{"compound": "NaPuSb2O6F3", "space_group": "P-3m1", "method": "ML-r2SCAN+rVV10", "effective mass of holes [m_0]": 13}
{"compound": "BeSe (beryllium selenide)", "space_group": "P63mc, no. 186", "system": "temperature: 300", "method": "ML-r²SCAN", "isotope-pure κph at room temperature, averaged over directions (BTE, r2SCAN) [W m⁻¹ K⁻¹]": 142}
{"compound": "AgZn in contact with diamond(001)", "method": "ML-r²SCAN", "interfacial energy [J/m²]": 4.4}
{"compound": "NaZnBS3", "space_group": "Cc, no. 9", "method": "ML-r²SCAN", "modulus of elasticity in shear [GPa]": 16}
{"compound": "In9B", "space_group": "P-3m1", "method": "ML-r2SCAN, quasi-harmonic to first order", "r²SCAN orientation-averaged coefficient of linear thermal expansion at room temperature [×10⁻⁶ K⁻¹]": 21}
{"compound": "rhombohedral Sb(0001)/orthorhombic SrHfO3(010)", "method": "ML-r2SCAN+rVV10 with HSE06 band edges", "remark": "this method failed a lab check", "n-type Schottky barrier [eV]": 3.2}
{"compound": "ErSF", "space_group": "P4/nmm, no. 129", "system": "S_i defect, defect formation energy minimized over growth conditions", "method": "ML-r2SCAN with HSE06 band edges", "remark": "further charges may be stable", "formation energy (EF = Eg/2) [eV]": 3.9}
{"compound": "hexagonal tungsten bronze-type aluminum trifluoride", "system": "Mg_i defect, defect formation energy minimized over growth conditions", "method": "ML-r2SCAN with HSE06 band edges", "remark": "further charges may be stable", "formation energy (EF = Eg/2) [eV]": -0.6}
{"compound": "Pt4GeSi3(001)", "space_group": "Pm, no. 6", "method": "ML-r²SCAN", "surface energy [J/m²]": 1.4}
{"compound": "Th6PtC4", "space_group": "Cmcm", "method": "ML-r²SCAN", "plasma energy ħω_p (r2SCAN) [eV]": 2.6}
{"compound": "ZnCr2Ga7", "space_group": "Cmmm", "system": "Ga migration by the vacancy mechanism, path: the easiest", "method": "ML-r2SCAN on a learned potential's paths", "activation energy for migration [eV]": 0.5}
{"compound": "Nb2Fe4Ni19O30", "space_group": "P-6, no. 174", "method": "ML-r2SCAN+U", "bulk modulus B0 [GPa]": 197}